Estimates, from a fitted model

Columns: ML-estimated thermal conductivity [W/(m K)]; ML-estimated bulk modulus [gigapascals]
EuS<sub>2</sub>Sn 1.1 47.4
As<sub>4</sub>GeRb<sub>6</sub>Zn 0.74 19.7
Re3Ir4Cl 49 292
BaCa<sub>4</sub>O<sub>11</sub>Si<sub>3</sub> 2.2 98
As<sub>2</sub>S<sub>9</sub>W<sub>3</sub> 5.9 30.6
CoS<sub>3</sub>Tl 1.8 39.0
Li2.23Pt0.77NdSb2 1.4 62
Ca<sub>2</sub>Ge<sub>3</sub>Nb<sub>2</sub>O<sub>16</sub>Sm<sub>2</sub> 1.3 109
CsPrGeSe4 0.69 20.4
AsBrEu<sub>2</sub> 1.9 34.1
Cr<sub>1.7</sub>CuSn<sub>0.3</sub>S<sub>4</sub> 1.9 91
titanium triselenide 2.1 44.7
CaFe<sub>2</sub>GeS<sub>6</sub> 1.7 48.5
Na<sub>3</sub>Te<sub>4</sub>V 0.71 15.4
Yb4InSbS9 0.8 64
Sr3Ho2Al2P6 1.8 60